- HfTi₂S₃ (Amm2, No. 38): ML-DFT-HSE06 predicted band gap 0.0 eV
- Ba₂WTiO₆ (P2₁/c, No. 14): ML-DFT-HSE06 predicted band gap 0.4 eV